formula  theory  remark  modulus of elasticity [GPa]
a-Hf<sub>0.41</sub>Si<sub>0.35</sub>Zr<sub>0.24</sub>O<sub>2</sub>  ML-r²SCAN+rVV10  a learned potential made the glass  108
a-Na<sub>0.32</sub>N<sub>0.43</sub>O<sub>0.14</sub>H<sub>0.11</sub> (2.348 g/cm3)  ML-r²SCAN+rVV10  a learned potential made the glass  77
a-Ge<sub>0.23</sub>Sb<sub>0.15</sub>S<sub>0.62</sub>  ML-r²SCAN+rVV10  a learned potential made the glass  18.6
a-Mg<sub>0.57</sub>Al<sub>0.43</sub>O<sub>1.215</sub>  ML-r²SCAN+rVV10  a learned potential made the glass  131
a-La<sub>0.58</sub>Al<sub>0.19</sub>Pb<sub>0.16</sub>Bi<sub>0.07</sub>O<sub>1.42</sub>  ML-r²SCAN+rVV10  a learned potential made the glass  66
a-La<sub>0.62</sub>Ti<sub>0.26</sub>Ge<sub>0.12</sub>O<sub>1.69</sub>  ML-r²SCAN+rVV10  a learned potential made the glass  86
a-Si<sub>0.11</sub>Te<sub>0.16</sub>Se<sub>0.73</sub>  ML-r²SCAN+rVV10  a learned potential made the glass  13.3
a-Sb<sub>0.18</sub>C<sub>0.31</sub>N<sub>0.16</sub>H<sub>0.35</sub> (2.406 g/cm3)  ML-r²SCAN+rVV10  a learned potential made the glass  118
amorphous W68B13Mg19  ML-DFT-r2SCAN  a learned potential made the glass; the modulus is about 15% above a fully relaxed glass's  168
a-Al<sub>0.55</sub>Ca<sub>0.35</sub>Si<sub>0.1</sub>O<sub>1.375</sub>  ML-r²SCAN+rVV10  a learned potential made the glass  95
a-Sn<sub>0.44</sub>Si<sub>0.38</sub>In<sub>0.18</sub>O<sub>1.91</sub>  ML-r²SCAN+rVV10  a learned potential made the glass  92
a-Si<sub>0.16</sub>S<sub>0.84</sub>  ML-r²SCAN+rVV10  a learned potential made the glass  10.6
a-Ge<sub>0.4</sub>Te<sub>0.31</sub>Se<sub>0.29</sub>  ML-r²SCAN+rVV10  a learned potential made the glass  22.9
a-La<sub>0.89</sub>Al<sub>0.06</sub>Si<sub>0.05</sub>O<sub>1.525</sub>  ML-r²SCAN+rVV10  a learned potential made the glass  79
amorphous W85Sr15 oxynitride with 54% N  ML-r²SCAN+rVV10  a learned potential made the glass  94
a-Te<sub>0.5</sub>In<sub>0.26</sub>Ge<sub>0.24</sub>O<sub>1.87</sub>  ML-r²SCAN+rVV10  a learned potential made the glass  56
amorphous Ni53Hf22B18Te7  ML-DFT-r2SCAN  a learned potential made the glass; the modulus is about 15% above a fully relaxed glass's  117
a-SiLaO<sub>x</sub>N<sub>y</sub> (Si:La = 85:15, O:N = 79:21)  ML-r²SCAN+rVV10  a learned potential made the glass  93
a-As<sub>0.21</sub>Te<sub>0.33</sub>Se<sub>0.46</sub>  ML-r²SCAN+rVV10  a learned potential made the glass  16.1
amorphous In71Sn24Zn5 oxide  ML-r²SCAN+rVV10  a learned potential made the glass  112
amorphous La48Ta45Pb7 oxide  ML-r²SCAN+rVV10  a learned potential made the glass  80
a-B<sub>0.62</sub>Sn<sub>0.38</sub>O<sub>1.69</sub>  ML-r²SCAN+rVV10  a learned potential made the glass  68
amorphous Ca46Te27Ta21Ge6 oxide  ML-r²SCAN+rVV10  a learned potential made the glass  64
a-Zr<sub>0.7</sub>Zn<sub>0.3</sub>O<sub>1.7</sub>  ML-r²SCAN+rVV10  a learned potential made the glass  128